# Surrogate-model predictions (not simulated directly)

At the ML-r2SCAN+rVV10 level, Y2S (P-3m1) shows an estimated band gap of 0.00 eV.

At the ML-DFT-r2SCAN level, Pd4CuSb (P-1) shows an estimated band gap of 0.00 eV.

At the ML-DFT-r2SCAN level, Zn2ZrTi3O10 (Pbcm) shows an estimated band gap of 2.81 eV.

According to ML-DFT-r2SCAN, Ca3Zn7Co4As4Ir2 (P-3m1) has an estimated band gap of 0.00 eV.

According to ML-DFT-r2SCAN, La2MoNi9 (P4/mmm) has an estimated band gap of 0.00 eV.

At the ML-DFT-r2SCAN level, AcRhSi3 (I23) shows an estimated band gap of 0.00 eV.

At the ML-DFT-r2SCAN level, Hf3GaN (Pm-3m) shows an estimated band gap of 0.00 eV.

At the ML-DFT-r2SCAN level, LaZnGe3W (P21/c) shows an estimated band gap of 0.00 eV.

At the ML-r2SCAN+rVV10 level, Ca3Sb7RhAu (P4mm) shows an estimated band gap of 0.00 eV.

According to ML-rev-vdW-DF2, Th2SeBr2 (R-3m) has an estimated band gap of 0.00 eV.

At the ML-r2SCAN+rVV10 level, KCaF3 (Pm-3m) shows an estimated band gap of 7.17 eV.

At the ML-r2SCAN+rVV10 level, BaAgCuSiSe4 (I-4) shows an estimated band gap of 0.88 eV.